Compound & Functional & Remark & W_sep [J m⁻²] \\
\hline
film of tetragonal MoO2(100) on AlGa3N4(010) [wurtzite (11-20)] & ML-r2SCAN+rVV10 & this method failed a lab check & 1.49 \\
film of TiS3(001) on HfS2(0001) & ML-r2SCAN+rVV10 & this method failed a lab check & 0.29 \\